Approximate values: calculated results with some random noise added.

Note that the approximate r2SCAN ε(+1/0) − Ev for a complex of an As antisite on the Ga site and a Ga antisite on the As site (AsGa–GaAs) in zinc-blende gallium monoarsenide (F-43m) is -0.19 eV.
In the case of a cubic LaB6(111)/orthorhombic YGe3(001) junction, the work of separation from approximate r2SCAN+rVV10 is about 1.38 J/m2.
For Ga for Si in plane 3 (site 2, with 4 Si as neighbours) at a contact of amorphous Ti0.50Si0.50 on Si, sample 1, the approximate r2SCAN (Ansatz, unrelaxed, k points: 2) dopant segregation energy referenced to the bulk is about -0.79 eV.
The approximate HSE06 data give the binding energy Eb (neutral pair from neutral constituents, positive = bound) for a complex of an Al atom occupying a Si lattice site and a C atom occupying an O lattice site (AlSi–CO) in alpha-quartz silicon(IV) oxide (remark: Al_Si–C_O(0) has rearranged away from the named sites) as about 2.38 eV.
